To the reader: each result here is what a machine-learned model estimates the named functional would give, not a calculation or measurement. Some random noise has been added.

If you need the relaxed work of separation (cost per unit area of detaching the film, with the impurity on the more favourable face) for a film of Ag(111) on SrO-ended cubic perovskite-type SrTiO3(001) with 7.7e14 atoms/cm² of F at the interface (remark: not checked against measurements), surrogate r2SCAN gives 0.9 J/m2.
With surrogate r2SCAN, the film-substrate work of separation (including relaxation, with the impurity remaining on the surface where it is more stable) for the Sb(0001)/W2C(111) (ζ-Fe2N structure) stack with 1/2 ML of B between the layers (remark: not checked against measurements) is 1.08 J/m2.
As for the Bi(0001)-on-MnP-type NiSi(210) interface carrying 7.1e14 O atoms per square centimetre (remark: this method has passed no lab check, and failed one on pairs that react), the relaxed separation work with surrogate r2SCAN+rVV10 comes out at 0.5 J/m2.
Q: What is the surrogate r2SCAN relaxed work of separation (cost per unit area of detaching the film, with the impurity on the more favourable face) for an overlayer of Au(001) on VN(110) (rock salt structure) with O at 0.67 monolayer coverage at the buried interface (remark: not checked against measurements)? A: 0.52 J/m².
